These calculated values have been blurred a little, so none is exact.

Entry for a hydrogen interstitial defect neighboring lanthanum incorporated on the hafnium sublattice in monoclinic hafnium oxide: approximate HSE06 transition level (2-/0) above E_v = 4.63 eV.
In approximate r2SCAN, the E(As site, 1st atomic layer of GaAs) − E(main interface site) associated with C in place of As or P at the interface of In0.5Ga0.5P on GaAs(001) (1.56×10¹⁴ per cm²) is about 0.05 eV.
With exchange and correlation described by approximate r2SCAN, the segregation energy from bulk In0.5Ga0.5As for F as an interstitial at the interface of In0.5Ga0.5As on InP(001) (0.72×10¹⁴ per cm²) is about -0.2 eV.
Here the diffusivity activation energy E_A for migration of the Si_Ni–Va_Ni pair in cubic Ni (nickel) (Fm-3m, cubic, fcc) is given by approximate r2SCAN as 2.59 eV.
Q: What is the approximate HSE06 metastable triple donor level (2+/3+) below E_c for carbon incorporated on the oxygen sublattice in β-gallium oxide (C2/m, monoclinic)? A: about 1.57 eV.
With the approximate r2SCAN functional, the energy change on moving from the main interface site to an interstitial site in the bulk of silicon for interstitial F at the Si0.5Ge0.5/Si(001) interface (1.69·10¹⁴ at./cm²) (remark: the alloy is an ordered stand-in) works out to 0.10 eV.
In approximate HSE06 + SOC, the shift in the Schottky barrier for electrons associated with Al substituting for Si on the film side of the interface between Si and amorphous Ti0.50Si0.50 (sample 3, site 1, coordinated by 4 Ti and 3 Si) is about 0.10 eV.
Using approximate r2SCAN, we find that the diffusivity activation energy E_A for migration of the Co_Pt–Va_Pt pair in cubic Pt (platinum) (Fm-3m, cubic, fcc) (remark: In r2SCAN the guest polarises the host, so that the supercell has 24 Bohr magnetons at the lowest form, and 20 at the saddle; The program warned of saddle_point at the lowest form or on the highest hop, so an electronic state may not be the lowest) is 1.78 eV.
